A fitted model's guesses for materials that may not exist (not first-principles results):

Formula & Theory & Result \\
\hline
film of marcasite-type CuSe$_2$ (101) on orthorhombic Ta$_3$S$_2$ (010) & ML-r²SCAN+rVV10 & contact potential difference Φ(CuSe$_2$) − Φ(Ta$_3$S$_2$) 0.28 eV \\
Fd-3m LiGa(111) on P-3m1 PtTe2(0001) & ML-r²SCAN+rVV10 & contact potential difference Φ(LiGa) − Φ(PtTe$_2$) -1.55 eV \\
film of rutile RuO$_2$ (100) on tetragonal MoSi$_2$ (110) & ML-r²SCAN+rVV10 & contact potential difference Φ(RuO$_2$) − Φ(MoSi$_2$) 1.68 eV \\
P-3m1 Ta2C(01-11) on Pnma CoB(210) & ML-r²SCAN+rVV10 & contact potential difference Φ(Ta$_2$C) − Φ(CoB) -0.85 eV \\
film of orthorhombic PdGe (111) on CsCl-type SmRh (110) & ML-r²SCAN+rVV10 & contact potential difference Φ(PdGe) − Φ(SmRh) 1.22 eV \\
film of trigonal PtSe$_2$ (0001) on hexagonal NbSi$_2$ (10$\bar{1}$0) & ML-r²SCAN+rVV10 & contact potential difference Φ(PtSe$_2$) − Φ(NbSi$_2$) 1.26 eV \\
film of hexagonal MgB$_2$ (10$\bar{1}$1) on cubic ScPd$_3$ (100) & ML-r²SCAN+rVV10 & contact potential difference Φ(MgB$_2$) − Φ(ScPd$_3$) -1.09 eV \\
film of tetragonal Sn (110) on orthorhombic CrB (010), fit 2 & ML-r²SCAN+rVV10 & contact potential difference Φ(Sn) − Φ(CrB) 0.34 eV \\
Fd-3m YIr2(110) on Fm-3m PaN(100) & ML-r²SCAN+rVV10 & contact potential difference Φ(YIr$_2$) − Φ(PaN) 2.02 eV \\
film of fluorite-type NiSi$_2$ (110) on L10 NbIr (100) & ML-r²SCAN+rVV10 & contact potential difference Φ(NiSi$_2$) − Φ(NbIr) 0.32 eV \\
film of cubic CoGa (110) on hexagonal WB$_2$ (0001), fit 2 & ML-r²SCAN+rVV10 & contact potential difference Φ(CoGa) − Φ(WB$_2$) 0.08 eV \\
film of γ′-Cu$_3$Al (100) on anti-ThCr2Si2-type Gd$_2$BiO$_2$ (101) & ML-r²SCAN+rVV10 & contact potential difference Φ(Cu$_3$Al) − Φ(Gd$_2$BiO$_2$) 1.66 eV \\
Pa-3 PdSb2(100) on Pnnm PtGe2(101) & ML-r²SCAN+rVV10 & contact potential difference Φ(PdSb$_2$) − Φ(PtGe$_2$) 0.02 eV \\
film of MAX-phase Zr$_2$InN (0001) on hexagonal Re (10$\bar{1}$1), fit 4 & ML-r²SCAN+rVV10 & contact potential difference Φ(Zr$_2$InN) − Φ(Re) -0.45 eV \\
film of L12 HfIr$_3$ (110) on fcc Rh (110) & ML-r²SCAN+rVV10 & contact potential difference Φ(HfIr$_3$) − Φ(Rh) 0.15 eV \\
film of tetragonal Sn (100) on cubic HfW$_2$ (111) & ML-r²SCAN+rVV10 & contact potential difference Φ(Sn) − Φ(HfW$_2$) -0.89 eV \\
P4/mmm FeNi(001) on Fm-3m TiC(100) & ML-r²SCAN+rVV10 & contact potential difference Φ(FeNi) − Φ(TiC) 0.05 eV \\
Fm-3m NdSe(100) on Pnma NiSi(001) & ML-r²SCAN+rVV10 & contact potential difference Φ(NdSe) − Φ(NiSi) -2.06 eV \\
P-3m1 Ni2In3(10-10) on Fm-3m Ir2P(100) & ML-r²SCAN+rVV10 & contact potential difference Φ(Ni$_2$In$_3$) − Φ(Ir$_2$P) -0.85 eV \\
film of pyrite-type PdSb$_2$ (100) on cubic TaC (100) & ML-r²SCAN+rVV10 & contact potential difference Φ(PdSb$_2$) − Φ(TaC) 1.08 eV \\
film of cubic Ir (111) on tetragonal MnIr (112) & ML-r²SCAN+rVV10 & contact potential difference Φ(Ir) − Φ(MnIr) 1.23 eV \\
film of trigonal Sb$_2$Te (0001) on tetragonal Nb$_5$Se$_4$ (110) & ML-r²SCAN+rVV10 & contact potential difference Φ(Sb$_2$Te) − Φ(Nb$_5$Se$_4$) 0.58 eV \\
Pmmn CuTe(001) on Pm-3m ScAl3(100) & ML-r²SCAN+rVV10 & contact potential difference Φ(CuTe) − Φ(ScAl$_3$) 0.61 eV \\
film of hexagonal Y$_5$Ge$_3$ (0001) on cubic HfN (100) & ML-r²SCAN+rVV10 & contact potential difference Φ(Y$_5$Ge$_3$) − Φ(HfN) 0.73 eV \\